Properties predicted by machine learning for materials that may not exist (not calculations):

| Crystal | Method | Remark | Estimated Tauc gap [eV] |
|---|---|---|---|
| amorphous Ta12As11Se63S14 | ML-r2SCAN with HSE06's shift | a learned potential made the glass; this method failed a lab check | 1.53 |
| melt-quenched amorphous Al<sub>15.7</sub>Ta<sub>14.9</sub>Si<sub>5.8</sub>O<sub>45.8</sub>N<sub>17.8</sub> | ML-r2SCAN with HSE06's shift | a learned potential made the glass; this method failed a lab check | 3.86 |